Neural-network predictions for known or invented materials (not calculations).

Crystal, Method, Remark, Electron barrier height [eV]
LaCu2/AlN(10-10) stack, ML-r2SCAN with HSE06 band edges, this method failed a lab check, 2.75